Estimated by a model fitted to DFT

Compound	Method	Work of separation [J/m²]
Cu3Au(111) (Pm-3m)/cobalt(110) (Fm-3m)	estimated r2SCAN+rVV10	3.17